Estimates for ideal, clean interfaces

Formula; Theory; Remark; Ideal work of separation [J/m2]
Mg (0001)/CsAgO (110); ML-r2SCAN+rVV10; this method failed a lab check: work of separation; 0.6